Values estimated by a neural network for possibly hypothetical materials (not first-principles results):

With ML-HSE06, we obtain for the Hg_Se defect in Hg4Mg3Se9Sr2 (Cm) (remark: further charges may be stable) a transition level above valence band (0/-1) of 1.69 eV.
Calculations on interstitial Nb in Cd4Nb2Se9 (P-3c1) with ML-HSE06 (remark: further charges may be stable) yield a transition level above valence band (0/-1) of 1.05 eV.
With ML-HSE06, we obtain for Zn on Ga's site in Ga7AlSb8 (F-43m) (remark: further charges may be stable) a transition level above valence band (0/-1) of 0.01 eV.
Calculations on the O_i defect in CaGa2O8Si2 (P-1) with ML-HSE06 (remark: further charges may be stable) yield a transition level above valence band (0/-1) of 3.03 eV.
With ML-r2SCAN with HSE06 band edges, we obtain for the Zr_Sc defect in AgO2Sc (R-3m) (remark: further charges may be stable) a transition level above valence band (0/-1) of 3.20 eV.
With ML-HSE06, we obtain for the Br_S defect in CuS3ScSn (P21/m) (remark: further charges may be stable) a transition level above valence band (0/-1) of 1.61 eV.
With ML-r2SCAN+rVV10 with HSE06 band edges, we obtain for the V_Se defect in In4Se7Sn4 (P21) (remark: further charges may be stable) a transition level above valence band (0/-1) of 0.46 eV.
With ML-HSE06, we obtain for Ni on Ga's site in CuGaTe2 (I-42d) (remark: further charges may be stable) a transition level above valence band (0/-1) of 0.00 eV.